Approximate values: calculated results with some random noise added.

Modelling a rhombohedral AlF<sub>3</sub> (01-12)/tetragonal MgF<sub>2</sub> (100) heterostructure with approximate r²SCAN+rVV10 with HSE06 band edges, one finds that the valence band offset (AlF<sub>3</sub> relative to MgF<sub>2</sub>) is about 0.61 eV.
For P63/mmc MoTe2(0001) on R-3 YI3(0001), the valence band offset (MoTe<sub>2</sub> relative to YI<sub>3</sub>) expected from approximate r²SCAN+rVV10 with HSE06 band edges is 0.9 eV.
The approximate r²SCAN+rVV10 with HSE06 band edges data give the valence band offset (Ba<sub>2</sub>SnO<sub>4</sub> relative to InAs) for a tetragonal Ba<sub>2</sub>SnO<sub>4</sub> (001)/cubic InAs (110) heterostructure as -2.1 eV.
Approximate r²SCAN+rVV10 with HSE06 band edges predicts the valence band offset (CuPN<sub>2</sub> relative to Mg<sub>4</sub>Nb<sub>2</sub>O<sub>9</sub>) for a chalcopyrite-type CuPN<sub>2</sub> (100)/corundum-type Mg<sub>4</sub>Nb<sub>2</sub>O<sub>9</sub> (0001) heterostructure to be about 1.92 eV.
Approximate r²SCAN+rVV10 with HSE06 band edges puts the valence band offset (Bi<sub>2</sub>GeO<sub>5</sub> relative to LaAsTe) for an orthorhombic Bi<sub>2</sub>GeO<sub>5</sub> (110)/orthorhombic LaAsTe (100) heterostructure at -3.3 eV.
The table lists the approximate r²SCAN+rVV10 with HSE06 band edges valence band offset (InTaO<sub>4</sub> relative to ZrO<sub>2</sub>) for a monoclinic InTaO<sub>4</sub> (010)/polar orthorhombic ZrO<sub>2</sub> (100) heterostructure as about -0.11 eV.
In approximate r²SCAN+rVV10 with HSE06 band edges, the valence band offset (ScBO<sub>3</sub> relative to Li<sub>2</sub>ZrF<sub>6</sub>) associated with a rhombohedral ScBO<sub>3</sub> (10-14)/trigonal Li<sub>2</sub>ZrF<sub>6</sub> (10-10) heterostructure is 3.41 eV.
The approximate r²SCAN+rVV10 with HSE06 band edges prediction for the valence band offset (Ba<sub>4</sub>Sb<sub>2</sub>O relative to Bi<sub>2</sub>Te<sub>3</sub>) of a tetragonal Ba<sub>4</sub>Sb<sub>2</sub>O (001)/rhombohedral Bi<sub>2</sub>Te<sub>3</sub> (0001) heterostructure is about 1.25 eV.
For P4/nmm BiOCl(001) on I4/mmm Ba2ZrO4(001), the valence band offset (BiOCl relative to Ba<sub>2</sub>ZrO<sub>4</sub>) at the approximate r²SCAN+rVV10 with HSE06 band edges level of theory is -3.36 eV.
The table lists the approximate r²SCAN+rVV10 with HSE06 band edges valence band offset (YN relative to BN) for a cubic YN (100)/cubic BN (110) heterostructure as about 1.1 eV.
The approximate r²SCAN+rVV10 with HSE06 band edges result for the valence band offset (CuPN<sub>2</sub> relative to GeSe) of a chalcopyrite-type CuPN<sub>2</sub> (100)/orthorhombic GeSe (100) heterostructure is -0.69 eV.
Note that the approximate r²SCAN+rVV10 with HSE06 band edges valence band offset (MgF<sub>2</sub> relative to TcP<sub>3</sub>) for P42/mnm MgF2(110) on Pnma TcP3(100) is about -6.15 eV.
For the valence band offset (CdS relative to LaN) of a cubic CdS (100)/cubic LaN (100) heterostructure, approximate r²SCAN+rVV10 with HSE06 band edges yields -1.41 eV.
According to approximate r²SCAN+rVV10 with HSE06 band edges, the valence band offset (Cs<sub>2</sub>SnCl<sub>6</sub> relative to InAs) for a cubic Cs<sub>2</sub>SnCl<sub>6</sub> (110)/cubic InAs (110) heterostructure equals about -2.62 eV.
Within the approximate r²SCAN+rVV10 with HSE06 band edges approximation, the valence band offset (InS relative to TlBr) for an orthorhombic InS (100)/cubic TlBr (110) heterostructure takes the value about -1.5 eV.
[approximate r²SCAN+rVV10 with HSE06 band edges] The valence band offset (CoCr<sub>2</sub>O<sub>4</sub> relative to SnSe) for a cubic CoCr<sub>2</sub>O<sub>4</sub> (100)/SnSe (010) [Cmcm] heterostructure is about -2.5 eV.
For the valence band offset (La<sub>2</sub>O<sub>3</sub> relative to YScO<sub>3</sub>) for a cubic La<sub>2</sub>O<sub>3</sub> (110)/orthorhombic perovskite YScO<sub>3</sub> (001) heterostructure, the approximate r²SCAN+rVV10 with HSE06 band edges value is about -0.1 eV.
[approximate r²SCAN+rVV10 with HSE06 band edges] The valence band offset (BiPO<sub>4</sub> relative to XeF<sub>2</sub>) for P3121 BiPO4(0001) on I4/mmm XeF2(110) is 0.7 eV.
